A fitted model's guesses for possibly hypothetical materials (not calculations)

Calculations on Rb10Na7PaSe15 [#2] with ML-r2SCAN and r2SCAN+rVV10 yield an optical permittivity ε_opt of 4.0.

With ML-DFT-HSE06, we obtain for Sr2NH [R-3m] an optical permittivity ε_opt of 4.7.